## LaAl0.25Ga0.75O3/SrZr0.5Sn0.5O3 on LSAT(001)
an ML model of a dielectric-dependent hybrid + spin-orbit coupling results
remark: this method failed a lab check
E$_{c}$(SrZr$_{0.5}$Sn$_{0.5}$O$_{3}$) - E$_{c}$(LaAl$_{0.25}$Ga$_{0.75}$O$_{3}$): 0.60 eV

## CaSiP$_{3}$ [P2$_{1}$/c, monoclinic]
ML-r2SCAN meta-GGA results
G-modulus: 35.2 GPa

## MgPd–ZnO (0001) interface
ML-r2SCAN with HSE06 band edges results
remark: this method failed a lab check
Schottky barrier height for electrons: -0.30 eV

## cubic TmTl (100)/cubic PbTiO$_{3}$ (110) junction
ML-r2SCAN+rVV10 results
remark: this method failed a lab check
interfacial work of separation: 3.86 J/m2

## Hg$_{0.6875}$Mg$_{0.3125}$Te/Cd$_{0.3125}$Mg$_{0.6875}$Te on a (110) CdTe substrate
ML-HSE06 + spin-orbit coupling results
remark: this method failed a lab check
E$_{v}$(Hg$_{0.6875}$Mg$_{0.3125}$Te) - E$_{v}$(Cd$_{0.3125}$Mg$_{0.6875}$Te): 0.59 eV

## Mn$_{2}$TaN$_{3}$ [Fddd, orthorhombic], (0 1 0) surface plane
ML-r2SCAN meta-GGA results
ionization potential (IP): 3.78 eV

## cubic LaBi (100)/triclinic Ca$_{2}$V$_{2}$O$_{7}$ (100)
ML-r2SCAN+rVV10 with HSE06 band edges results
remark: this method failed a lab check
Schottky barrier height for electrons: 0.49 eV

## BaSnO3/SrZr0.5Hf0.5O3 on LaScO3(001)
an ML model of a dielectric-dependent hybrid + spin-orbit coupling results
remark: this method failed a lab check
E$_{c}$(SrZr$_{0.5}$Hf$_{0.5}$O$_{3}$) - E$_{c}$(BaSnO$_{3}$): 2.87 eV

## amorphous Si51Ca49 oxynitride with 11% N
ML-r2SCAN with HSE06's shift results
remark: a learned potential made the glass; this method failed a lab check
estimated optical band gap (Tauc): 5.62 eV

## β-In$_{0.5}$Ga$_{1.5}$O$_{3}$/β-Al$_{0.75}$Ga$_{1.25}$O$_{3}$ on a (010) β-Al$_{0.5}$Ga$_{1.5}$O$_{3}$ substrate
an ML model of a dielectric-dependent hybrid + spin-orbit coupling results
remark: this method failed a lab check
E$_{v}$(β-In$_{0.5}$Ga$_{1.5}$O$_{3}$) - E$_{v}$(β-Al$_{0.75}$Ga$_{1.25}$O$_{3}$): 0.06 eV

## Sc$_{5}$Cr$_{2}$CuGe$_{4}$ [P6$_{3}$/mcm, hexagonal], (10-10) surface plane
ML-r2SCAN meta-GGA results
surface formation energy: 1.54 J/m2

## barium stannate [Pm-3m, cubic], $\mathrm{Ba_{i}}$ migration, ion charge: 2, path: the easiest
ML-r2SCAN on a learned potential's paths results
E$_{m}$: 0.66 eV